Estimates, from a fitted model

For each compound: ML-estimated bulk modulus [GPa]; ML-estimated Young's modulus E [gigapascals]; ML-estimated volume per atom [Å³]
WNiO3, 201 219 10.21
Si$_8$Pt$_5$, 178 165 15.62
K$_3$LaCl$_6$ (Fm-3m, No. 225), 16.7 20.3 33.2
Al$_6$As, 75 95 18.42
Sr2MgCu2(AsO4)2, 78 101 13.59
Sr$_2$CaSm$_2$Cu$_2$Se$_8$, 51 66 24.9
Rb2PtBr6, 13.9 17.8 31.6
Dy$_2$SrAl$_{1.95}$In$_{0.05}$O$_7$, 180 262 11.32
Eu$_3$Al$_3$P$_5$, 61 91 23.1
Cd$_{0.5}$Hg$_{0.5}$S, 56 45.1 25.0
ErFePd$_4$ (F-43m, No. 216), 159 154 16.05
RbF$_{0.75}$Cl$_{0.25}$, 24.2 28.9 26.0
CuHg$_2$S$_3$, 60 52 21.9
LaCu$_2$Ga$_2$, 83 93 18.58
Ca$_{0.0729}$Ba$_{0.0081}$Mg$_{0.069}$Al$_{1.9}$Fe$_{2.925}$Si$_3$O$_{12}$, 178 234 9.60
BaN, 32.2 43.7 25.2